Sn6Se2SO3 in No. 2
functional: ML-hybrid DFT (HSE06)
predicted band gap: 1.3 eV

SrY2S4 in Pnma
functional: ML-hybrid DFT (HSE06)
predicted band gap: 2.7 eV

S14H24O2 in No. 4
functional: ML-hybrid DFT (HSE06)
predicted band gap: 4.6 eV

Rb3La2AcO6 in No. 12
functional: ML-hybrid DFT (HSE06)
predicted band gap: 4.6 eV

Ba3SrCa2Mo2O12 in No. 115
functional: ML-hybrid DFT (HSE06)
predicted band gap: 3.4 eV

KPrCdS3 in No. 63
functional: ML-hybrid DFT (HSE06)
remark: 4f levels left out
predicted band gap: 3.4 eV

Na3DySc2O6 in No. 122
functional: ML-hybrid DFT (HSE06)
remark: 4f levels left out
predicted band gap: 5.7 eV

KCeTiO4 in No. 129
functional: ML-hybrid DFT (HSE06)
predicted band gap: 1.8 eV

Ba4GdMn3O12 in No. 166
functional: ML-hybrid DFT (HSE06)
predicted band gap: 0.0 eV

Rb3RuO4 in No. 13
functional: ML-hybrid DFT (HSE06)
predicted band gap: 2.5 eV

LiZnCd3GaPd3 in Imm2
functional: ML-hybrid DFT (HSE06)
predicted band gap: 0.0 eV

KPr2Te3 in No. 164
functional: ML-hybrid DFT (HSE06)
remark: 4f levels left out
predicted band gap: 0.0 eV

LiAg2SbS4 in I-42m
functional: ML-DD-RSH-CAM with spin-orbit coupling
predicted band gap: 2.1 eV

Mg2Ga2Se2S3 in P1
functional: ML-hybrid DFT (HSE06)
predicted band gap: 3.1 eV

K2ZrV2O8 in No. 158
functional: ML-hybrid DFT (HSE06)
predicted band gap: 4.6 eV

GaGe2Bi in No. 122
functional: ML-hybrid DFT (HSE06)
predicted band gap: 0.0 eV

Bi4Sb2Te6S3 in No. 8
functional: ML-GW (G0W0@r2SCAN)
predicted band gap: 0.7 eV

KPaAs2 in No. 166
functional: ML-G0W0 with spin-orbit coupling
predicted band gap: 1.8 eV

TlBi3Rh2O12 in No. 51
functional: ML-hybrid DFT (HSE06)
predicted band gap: 0.0 eV

Sr2TiN in No. 62
functional: ML-hybrid DFT (HSE06)
predicted band gap: 0.0 eV

MgNbRuRh in No. 216
functional: ML-hybrid DFT (HSE06)
predicted band gap: 0.0 eV

CaSiAsP in No. 24
functional: ML-hybrid DFT (HSE06)
predicted band gap: 1.6 eV

CaGe2O3 in No. 62
functional: ML-DD-r2SCANH with spin-orbit coupling
predicted band gap: 3.4 eV

NiMnAl2O6 in No. 14
functional: ML-hybrid DFT (HSE06)
predicted band gap: 3.3 eV

Hf4CN3 in No. 166
functional: ML-hybrid DFT (HSE06)
predicted band gap: 0.0 eV

Rb3LaY2Te6 in No. 12
functional: ML-hybrid DFT (HSE06)
predicted band gap: 2.1 eV

CaPr2O4 in No. 62
functional: ML-hybrid DFT (HSE06)
remark: 4f levels left out
predicted band gap: 4.6 eV

K4(O2)F2 in No. 81
functional: ML-hybrid DFT (HSE06)
predicted band gap: 3.9 eV

zirconium trichloride in No. 11
functional: ML-hybrid DFT (HSE06)
predicted band gap: 1.0 eV

K2Tl2NiSn2Te9 in Fmmm
functional: ML-hybrid DFT (HSE06)
predicted band gap: 0.6 eV

Na3AlSe3 in No. 2
functional: ML-hybrid DFT (HSE06)
predicted band gap: 3.4 eV

La3Sb4 in No. 7
functional: ML-hybrid DFT (HSE06)
predicted band gap: 0.0 eV